# Surrogate-model predictions for materials that may not exist (not first-principles results)

ML-r2SCAN+rVV10 run on film of tetragonal ZrO₂ (001) on orthorhombic MoO₃ (100) (remark: this method failed a lab check) finished: work of separation = 0.37 J/m²
ML-DFT-r2SCAN run on Au1 Ba2 In1 O6 (No. 166) finished: mean electron effective mass = 1.92 electron masses